# Surrogate-model predictions for possibly hypothetical materials

We ran ML-r2SCAN+SOC on HfNCl (Pmmn) and found that its valence-band linear Rashba/Dresselhaus spin-splitting coefficient is 0.0000 eV Å.
When RbCON4H (P-1) is calculated with ML-r2SCAN+SOC, the valence-band linear Rashba/Dresselhaus spin-splitting coefficient is 0.0000 eV Å.
We ran ML-r2SCAN+SOC on BaCo2O4 (P1) and found that its valence-band linear Rashba/Dresselhaus spin-splitting coefficient is 0.0810 eV Å.
When Tl₂Tm₄O₇ (thallium thulium oxide) (P-1, no. 2) is calculated with ML-r2SCAN+SOC, the valence-band linear Rashba/Dresselhaus spin-splitting coefficient is 0.0000 eV Å.
When Rb₂LaYSe₄ (rubidium lanthanum yttrium selenide) (P2/m, no. 10) is calculated with ML-r2SCAN+SOC, the valence-band linear Rashba/Dresselhaus spin-splitting coefficient is 0.0000 eV Å.
When Cd₃Al₂As₄ (cadmium aluminum arsenide) (C2/c, no. 15) is calculated with ML-r2SCAN+SOC, the valence-band linear Rashba/Dresselhaus spin-splitting coefficient is 0.0000 eV Å.
When Ag3ScSe3 (R-3) is calculated with ML-r2SCAN+SOC, the valence-band linear Rashba/Dresselhaus spin-splitting coefficient is 0.0000 eV Å.
When Li2AgRh3S6 (P1) is calculated with ML-r2SCAN+SOC, the valence-band linear Rashba/Dresselhaus spin-splitting coefficient is 0.1271 eV Å.
When PbC₁₂N₄F₁₀Cl₂ (P-1, no. 2) is calculated with ML-r2SCAN+SOC, the valence-band linear Rashba/Dresselhaus spin-splitting coefficient is 0.0000 eV Å.
We ran ML-r2SCAN+SOC on Mg₃Si₃O₈(OH)₂ (P-1, no. 2) and found that its valence-band linear Rashba/Dresselhaus spin-splitting coefficient is 0.0000 eV Å.
When KAgSnS₃ (potassium silver tin sulfide) (Pc, no. 7) is calculated with ML-r2SCAN+SOC, the valence-band linear Rashba/Dresselhaus spin-splitting coefficient is 0.0745 eV Å.
We ran ML-r2SCAN+SOC on Pr2O2S (I4/mmm) and found that its valence-band linear Rashba/Dresselhaus spin-splitting coefficient is 0.0000 eV Å.
When RbBiSiTe₄ (P2₁/c, no. 14) is calculated with ML-r2SCAN+SOC, the valence-band linear Rashba/Dresselhaus spin-splitting coefficient is 0.0000 eV Å.
When Y3AsO7 (Cmcm) is calculated with ML-r2SCAN+SOC, the valence-band linear Rashba/Dresselhaus spin-splitting coefficient is 0.0000 eV Å.
When Na₂PtS₂ (sodium platinum sulfide) (Immm, no. 71) is calculated with ML-r2SCAN+SOC, the valence-band linear Rashba/Dresselhaus spin-splitting coefficient is 0.0000 eV Å.
We ran ML-r2SCAN+SOC on RbAuS₂ (rubidium gold sulfide) (P4/mbm, no. 127) and found that its valence-band linear Rashba/Dresselhaus spin-splitting coefficient is 0.0000 eV Å.
We ran ML-r2SCAN+SOC on KGe₁₄H₇O₈ (P4/mbm, no. 127) and found that its valence-band linear Rashba/Dresselhaus spin-splitting coefficient is 0.0000 eV Å.
We ran ML-r2SCAN+SOC on NaCuCeCl6 (P-31c) and found that its valence-band linear Rashba/Dresselhaus spin-splitting coefficient is 0.0000 eV Å.
When barium aluminum tantalate (I4/m, no. 87) is calculated with ML-r2SCAN+SOC, the valence-band linear Rashba/Dresselhaus spin-splitting coefficient is 0.0000 eV Å.
We ran ML-r2SCAN+SOC on LiXeF₉ (I4/m, no. 87) and found that its valence-band linear Rashba/Dresselhaus spin-splitting coefficient is 0.0000 eV Å.
We ran ML-r2SCAN+SOC on P9H15N3O (P-1) and found that its valence-band linear Rashba/Dresselhaus spin-splitting coefficient is 0.0000 eV Å.
When Rb₂NaSi₃Bi₃Se₁₂ (P-1, no. 2) is calculated with ML-r2SCAN+SOC, the valence-band linear Rashba/Dresselhaus spin-splitting coefficient is 0.0000 eV Å.
When PaAgBr4Cl2 (Cm) is calculated with ML-r2SCAN+SOC, the valence-band linear Rashba/Dresselhaus spin-splitting coefficient is 0.1473 eV Å.
We ran ML-r2SCAN+SOC on C₁₄H₁₆CaN₂O₆S (C2/c, no. 15) and found that its valence-band linear Rashba/Dresselhaus spin-splitting coefficient is 0.0000 eV Å.